Estimates, from a fitted model

# ML-estimated enthalpy of formation [eV/atom]; ML-estimated melting temperature [K]; ML-estimated thermal conductivity [W/mK]; ML-estimated mean atomic volume [Å³]; ML-estimated highest Γ-point phonon frequency [cm⁻¹]
CuH8SO8 [P21/c]: -1.2, 524, 2.05, 8.75, 3501
ErGaMn4O7: -2.4, 1771, 3.45, 12.31, 658
YIO: -3.0, 1705, 3.53, 24.0, 524
ZnAl2: -0.05, 853, 139, 16.53, 255
Lu4Ti2CoSb2O16: -3.0, 1882, 2.00, 11.73, 811
Zr5S8: -1.8, 1854, 12.1, 20.5, 350
Ni0.9Fe0.1O: -1.3, 1949, 13.0, 9.26, 508
NbAl0.8Ni1.2: -0.42, 1658, 11.6, 14.08, 410